# Output of a DFT surrogate for known or invented materials

When a-SnO2–GeO2–In2O3–Ga2O3 (42.2 mol% SnO2, 37.3 mol% GeO2, 10.8 mol% In2O3, 9.6 mol% Ga2O3) is calculated with ML-r²SCAN (remark: a learned potential made the glass), the static dielectric constant is 12.4.
We ran ML-r²SCAN on a-ZrO2–Al2O3 (76.5 mol% ZrO2, 23.5 mol% Al2O3) (remark: a learned potential made the glass) and found that its static dielectric constant is 18.2.
We ran ML-r²SCAN on a-Ge25Sb27Te23S25 (at.%) (remark: a learned potential made the glass) and found that its static dielectric constant is 28.5.
When a-In2O3–CaO (61.3 mol% In2O3, 38.7 mol% CaO) is calculated with ML-r²SCAN (remark: a learned potential made the glass), the static dielectric constant is 15.0.
We ran ML-r²SCAN on amorphous In79As15Ge6 oxide (remark: a learned potential made the glass) and found that its static dielectric constant is 14.9.
When a-Si0.53Al0.47O0.62N0.76 is calculated with ML-r²SCAN (remark: a learned potential made the glass), the static dielectric constant is 8.4.
We ran ML-r²SCAN on a-Nb2O5–Ta2O5 (75 mol% Nb2O5, 25 mol% Ta2O5) (remark: a learned potential made the glass) and found that its static dielectric constant is 23.0.
We ran ML-r²SCAN on amorphous Zn76In15Ge9 oxide (remark: a learned potential made the glass) and found that its static dielectric constant is 12.7.